Machine-learning estimates (not simulated directly):

Formula; Space group; Case; Theory; Remark; Result
hexagonal Rh6HoGe4; P-6m2; -; ML-r²SCAN; -; plasma frequency 3.05 eV
La4V13InGaO17; Cmcm; -; ML-r²SCAN; -; formation energy -2.43 eV/atom
CdSb2; I4122; -; ML-r²SCAN; -; shear modulus 16.0 GPa
AlPt4Si4; I4/m; (130) surface; ML-r²SCAN; -; work function 4.71 eV
monoclinic ZnCu5Ni (010) surface; Cm; -; ML-r²SCAN; -; work function 4.61 eV
triclinic MnLa2S4; P1; -; ML-r²SCAN; -; bulk modulus 60 GPa
orthorhombic Fe8Ga8Al8UZr; Pmm2; -; ML-r²SCAN; -; formation energy -0.24 eV/atom
3C-SiC(110) covered by ZrRu; -; -; ML-r2SCAN with HSE06 band edges; this method failed a lab check; electron barrier 0.47 eV
monoclinic In4YN5; P21; -; ML-r²SCAN; -; bulk modulus 135 GPa
amorphous Si73Y11Al9B7 oxynitride with 20% N; -; -; ML-r²SCAN; a learned potential made the glass; static dielectric constant 6.34
β-(AlxGa1−x)2O3 (x = 0.25)/β-AlScO3 heterostructure, coherently strained to (001)-oriented β-Al0.5Ga1.5O3; -; -; an ML model of a dielectric-dependent hybrid + SOC; this method failed a lab check; electron barrier from the first layer into the second 1.29 eV
tetragonal Al4Ti2Sc; I4/mmm; -; ML-r²SCAN; -; formation energy -0.46 eV/atom
cubic HfMn7O12; Pa-3; -; ML-HSE06; -; estimated band gap 0.04 eV
amorphous Al16Ge11Te50Se23; -; -; an ML model of a learned potential; -; density 4.84 g/cm³
WTcSiP; Pmm2; (120) surface; ML-r²SCAN; -; work function 4.71 eV
trigonal Pr2O2Se(01-11)/orthorhombic LaAsTe(001) stack; -; -; ML-r2SCAN+rVV10; this method failed a lab check; work of separation 0.81 J/m²
amorphous Ge48Si40Hf12 oxide; -; -; ML-r²SCAN; a learned potential made the glass; static dielectric constant 5.73
Pt(111)/ζ-Fe2N-type Mo2C(111); -; -; ML-r2SCAN+rVV10; this method failed a lab check; work of separation 4.08 J/m²
crystalline VTi on amorphous ZrO2; -; -; ML-r²SCAN; a learned potential made the glass; unrelaxed work of separation 4.71 J/m²
orthorhombic Pd2Mg4Sc5; Pbam; -; ML-r²SCAN; -; shear modulus 27.3 GPa
hexagonal Al5C3N(0001)/cubic Ar(100); -; -; ML-r2SCAN+rVV10 with HSE06 band edges; -; valence offset (film less substrate) 6.23 eV
rhombohedral W3Se4 (10-11) surface; R-3; -; ML-RPBE; -; adsorption energy of N by RPBE 0.97 eV
monoclinic Ca3LaC2N4F5; Cm; diffusion of interstitial Ca, ion charge: 2, path: the easiest; ML-HSE06 on a learned potential's paths; -; migration barrier 0.86 eV
c-BN(110) covered by Ag3Sn; -; -; ML-r²SCAN; -; interface energy 3.55 J/m²